Ca2InBiSe5 (Cmc2_1) | ML-r²SCAN+rVV10 | Debye temperature: 217 K
Ti3Ir2Cu (P4/mmm) | ML-DFT-r2SCAN | Debye temperature: 345 K
TiWSn (Pnma) | ML-DFT-r2SCAN | Debye temperature: 301 K
SnGe3As4 (P-6m2) | ML-r²SCAN+rVV10 | Debye temperature: 248 K
ScSNiIn (Ama2) | ML-DFT-r2SCAN | Debye temperature: 331 K
MgMn2Ir9 (P4/mmm) | ML-DFT-r2SCAN | Debye temperature: 392 K
La2(SO3)3 (P6_3/m) | ML-DFT-r2SCAN | Debye temperature: 261 K
Zr14Cr4As7Au7N5 (C2) | ML-DFT-r2SCAN | Debye temperature: 356 K
Ca2Ni4GaSn3 (P-4m2) | ML-DFT-r2SCAN | Debye temperature: 236 K
YHfNbSi2 (P-42m) | ML-DFT-r2SCAN | Debye temperature: 399 K
MgPd2Bi (P4/mmm) | ML-DFT-r2SCAN | Debye temperature: 194 K
Hf2Nb4PdPt (P4/mmm) | ML-DFT-r2SCAN | Debye temperature: 301 K
Hf2Mg4Be17Nb2 (Fd-3m) | ML-DFT-r2SCAN | Debye temperature: 730 K
YRh4P3 (P4/mmm) | ML-DFT-r2SCAN | Debye temperature: 445 K
Y2ZnAu3 (P4mm) | ML-DFT-r2SCAN | Debye temperature: 211 K
BaGeV2O8 (P-3) | ML-DFT-r2SCAN | Debye temperature: 399 K